Surrogate-model predictions

Q: What does estimated r²SCAN+rVV10 give for a cubic praseodymium dihydride (111)/tetragonal terbium phosphate (110) junction (remark: this method failed a lab check: work of separation)?
A: The work of separation per unit area is 1.07 J/m2.

Task: estimate the estimated r²SCAN+rVV10 result for a rhombohedral molybdenum disulfide (0001)/orthorhombic lanthanum ferrite (100) junction.
Answer: work of separation per unit area 0.42 J/m2

Q: What does estimated r²SCAN+rVV10 give for a cubic ruthenium aluminide (110)/orthorhombic SrN₆ (011) junction (remark: this method failed a lab check: work of separation)?
A: The work of separation per unit area is 0.78 J/m2.

Q: What does estimated r²SCAN+rVV10 give for a cubic holmium monosulfide (100)/cubic copper (111) junction?
A: The work of separation per unit area is 1.73 J/m2.